Estimated by a model fitted to DFT

zinc-blende SiGe (F-43m), C-on-Si substitution and the Bi-on-Si substitution on neighbouring sites, an ordered alloy
functional: estimated HSE06
remark: shallow levels aren't counted
+1/-1 thermodynamic level (from VBM): 0.97 eV

α-quartz SiO2, Hf on Si's site next to Zn on Si's site
functional: surrogate HSE06
remark: shallow levels aren't counted
(+1/0) level measured from the valence band maximum: 0.12 eV